Values estimated by a neural network for materials that may not exist (not calculations):

Q: What does ML-r²SCAN give for YRu$_2$Cu$_2$B (P4/mmm)?
A: The elastic stiffness constant C$_{12}$ is 117 GPa.

Q: What does ML-r²SCAN+rVV10 give for Cs$_2$LiLuCl$_6$ (Pbam)?
A: The elastic stiffness constant C$_{12}$ is 15 GPa.

Task: estimate the ML-r²SCAN result for Y5PtGa4 (P4/mmm).
Answer: elastic stiffness constant C$_{12}$ 63 GPa

Q: What does ML-r²SCAN give for La4Ga3 (R-3)?
A: The elastic stiffness constant C$_{12}$ is 35 GPa.

Task: estimate the ML-r²SCAN result for Ca$_2$Pt$_3$PbS$_{10}$ (Pc).
Answer: elastic stiffness constant C$_{12}$ 39 GPa

Q: What does ML-r²SCAN give for Ca6V3Zn9Ga16Mo2Pd4 (P-4m2)?
A: The elastic stiffness constant C$_{12}$ is 52 GPa.

Q: What does ML-r²SCAN give for Sr$_7$CaZr$_2$O$_{12}$ (R32)?
A: The elastic stiffness constant C$_{12}$ is 67 GPa.

Q: What does ML-r²SCAN give for Ba$_5$La$_6$Sc$_4$Mn$_5$S$_{25}$ (I4/mcm)?
A: The elastic stiffness constant C$_{12}$ is 39 GPa.

Q: What does ML-r²SCAN+rVV10 give for BaLu$_2$Te$_2$S$_2$ (Cccm)?
A: The elastic stiffness constant C$_{12}$ is 28 GPa.

Q: What does ML-r²SCAN+rVV10 give for Th$_2$SnAs (R$\bar{3}$m)?
A: The elastic stiffness constant C$_{12}$ is 48 GPa.

Q: What does ML-r²SCAN+U and HSE06 give for MgNi$_2$WO$_6$ (R3)?
A: The elastic stiffness constant C$_{12}$ is 124 GPa.

Task: estimate the ML-r²SCAN result for Al$_2$Ga$_3$Cu$_{10}$Mo$_{15}$Pt$_{20}$ (P4/mmm).
Answer: elastic stiffness constant C$_{12}$ 136 GPa

Q: What does ML-r²SCAN+U give for CrTiTaO6 (Cmm2)?
A: The elastic stiffness constant C$_{12}$ is 125 GPa.

Q: What does ML-r²SCAN give for Ba$_2$PtCuZn$_6$ (R$\bar{3}$m)?
A: The elastic stiffness constant C$_{12}$ is 45 GPa.

Task: estimate the ML-r²SCAN result for CaSc$_2$ZrO$_6$ (R3).
Answer: elastic stiffness constant C$_{12}$ 142 GPa

Q: What does ML-r²SCAN+rVV10 give for Ba$_2$RhZn (R3m)?
A: The elastic stiffness constant C$_{12}$ is 28 GPa.

Task: estimate the ML-r²SCAN result for Nd(HF)(BF4)2F (P21/m).
Answer: elastic stiffness constant C$_{12}$ 27 GPa

Q: What does ML-r²SCAN give for LaRuS$_4$F (C2/m)?
A: The elastic stiffness constant C$_{12}$ is 32 GPa.

Q: What does ML-r²SCAN+rVV10 give for Sc$_3$SbTe$_3$ (I4$_1$32)?
A: The elastic stiffness constant C$_{12}$ is 22 GPa.

Task: estimate the ML-r²SCAN result for Sc$_2$V$_9$GaFe$_7$Au$_6$ (Pmm2).
Answer: elastic stiffness constant C$_{12}$ 86 GPa

Task: estimate the ML-r²SCAN result for Ca$_2$Fe$_6$Sn$_9$Sb$_9$ (C2/m).
Answer: elastic stiffness constant C$_{12}$ 33 GPa

Q: What does ML-r²SCAN give for Hf$_5$WC$_6$ (C2/m)?
A: The elastic stiffness constant C$_{12}$ is 129 GPa.

Q: What does ML-r²SCAN give for ZrPd4Zn3 (Pmmm)?
A: The elastic stiffness constant C$_{12}$ is 136 GPa.

Task: estimate the ML-r²SCAN+U result for Al$_2$Cr$_2$O$_7$ (C2/c).
Answer: elastic stiffness constant C$_{12}$ 109 GPa